Machine-learning estimates for known or invented materials (not calculations).

hexagonal Pt4Ta3 (P6_3/m, No. 176), V(Ta)^0, tantalum-rich environment
functional: ML-r²SCAN
change in net magnetisation: 0.00 Bohr magnetons

trigonal C2H5CuBrNS (P31c, No. 159)
functional: ML-r²SCAN+rVV10 shifted to the HSE06 gap
ordinary index no at 589 nm (E ⊥ c): 1.96